Estimated by a model fitted to DFT

ML-r2SCAN+rVV10 run on Pm-3m MgAu(110) on Fm-3m ZrO2(110) (remark: this method failed a lab check: work of separation) finished: interface separation energy = 1.33 J/m2
ML-r2SCAN+rVV10 run on Bi4Se3(0001) (R-3m)/MnIr(112) (P4/mmm) junction finished: interface separation energy = 1.9 J/m2
ML-r2SCAN+rVV10 run on Y(0001) on SrMoO4(001) (scheelite structure) (remark: this method failed a lab check: a work of adhesion's change between two substrates) finished: work of interfacial separation per unit area = 2.07 J/m2
ML-r2SCAN+rVV10 run on Pd3Sn(100) (Pm-3m)/Fe3Si(111) (Fm-3m) junction finished: interface separation energy = 3.68 J/m2
ML-r2SCAN+rVV10 run on P63/mmc Cd(0001) on Pm-3m SrHg(111) finished: interface separation energy = 1.3 J/m2
ML-r2SCAN+rVV10 run on Ti9Se2(010) (Pbam)/Pt2Si(112) (I4/mmm) junction finished: interface separation energy = 2.56 J/m2
ML-r2SCAN+rVV10 run on Pr2O2Se(0001) (P-3m1)/CaMg2N2(10-11) (P-3m1) junction finished: interface separation energy = 1.05 J/m2
ML-r2SCAN+rVV10 run on Fm-3m Al(100) on Fm-3m HfN(100) finished: interface separation energy = 1.9 J/m2
ML-r2SCAN+rVV10 run on LiC(112) (Immm)/MgS(100) (Fm-3m) junction finished: interface separation energy = 0.52 J/m2
ML-r2SCAN+rVV10 run on Tl2PtCl6(110) (Fm-3m)/MgTe2(110) (Pa-3) junction finished: interface separation energy = 0.46 J/m2
ML-r2SCAN+rVV10 run on TaIrTe4(001) (Pmn21)/Nb4AlC3(0001) (P63/mmc) junction finished: interface separation energy = 1.68 J/m2
ML-r2SCAN+rVV10 run on WC(10-10) (P-6m2)/La(0001) (P63/mmc) junction finished: interface separation energy = 3.7 J/m2
ML-r2SCAN+rVV10 run on NbAu2(10-10) (P6/mmm)/CuBSe2(103) (I-42d) junction (remark: this method failed a lab check: work of separation) finished: interface separation energy = 2.5 J/m2
ML-r2SCAN+rVV10 run on rock salt-type ScN(001) with a Nb(110) overlayer (remark: this method failed its lab check) finished: work of interfacial separation per unit area = 2.14 J/m2
ML-r2SCAN+rVV10 run on Sc(0001) on W-ended W2B(001) (CuAl2 structure) (remark: this method has passed no lab check, and failed one on pairs that react) finished: work of interfacial separation per unit area = 4.54 J/m2
ML-r2SCAN+rVV10 run on Ho(10-10) (P63/mmc)/Zr2N2S(0001) (P63/mmc) junction (remark: this method failed a lab check: work of separation) finished: interface separation energy = 3.02 J/m2
ML-r2SCAN+rVV10 run on R-3m Ti5Al2C3(0001) on P63/mmc Zn(0001) finished: interface separation energy = 3.15 J/m2
ML-r2SCAN+rVV10 run on NiTe2(0001) (P-3m1)/NbTe2(20-1) (C2/m) junction finished: interface separation energy = 0.43 J/m2
ML-r2SCAN+rVV10 run on rhombohedral perovskite-type LaAlO3(10−14) with a Cd(0001) overlayer (remark: this method failed a lab check: a work of adhesion's change between two substrates) finished: work of interfacial separation per unit area = 0.6 J/m2
ML-r2SCAN+rVV10 run on Y2BiO2(103) (I4/mmm)/MoTe2(0001) (P63/mmc) junction (remark: this method failed a lab check: work of separation) finished: interface separation energy = 0.49 J/m2
ML-r2SCAN+rVV10 run on Sr3GeO(010) (Pnma)/K2SnCl6(100) (Fm-3m) junction finished: interface separation energy = 2.07 J/m2
ML-r2SCAN+rVV10 run on VIr3(100) (Pm-3m)/K2PtS2(011) (Immm) junction (remark: this method failed a lab check: work of separation) finished: interface separation energy = 1.33 J/m2
ML-r2SCAN+rVV10 run on VIr3(100) (Pm-3m)/Cu3Sn(001) (Pmmn) junction finished: interface separation energy = 3.97 J/m2
ML-r2SCAN+rVV10 run on Fd-3m SrPd2(110) on P31c Si3N4(10-10) (remark: this method failed a lab check: work of separation) finished: interface separation energy = 2.94 J/m2